Formula  Space group  Functional  Energy of formation [eV per atom]
CrNb3S6  #58  ML-r²SCAN  -1.28